# Properties predicted by machine learning for real and hypothetical materials

[ML-r2SCAN] Ru5AlSi4 [P4/mmm]: C44 = 74.3 GPa
[ML-r2SCAN] Ba4Sc5 [I4/mmm, tetragonal]: C44 = 14.6 GPa
[ML-r2SCAN] La2MoS6 [P21/c]: C44 = 24.3 GPa
[ML-r2SCAN] CaFeCo [P2_12_12_1, orthorhombic]: C44 = 30.5 GPa
[ML-r2SCAN] Li2MgNi [P-43m, cubic]: C44 = 38.9 GPa
[ML-r2SCAN+rVV10 and r2SCAN] ordered Ti0.5Zr0.5S3 [C2, monoclinic]: C44 = 13.6 GPa
[ML-r2SCAN] LiCaVO4 [Cmcm, orthorhombic]: C44 = 42.4 GPa
[ML-r2SCAN] MnAgMg2 [P4/mmm, tetragonal]: C44 = 64.3 GPa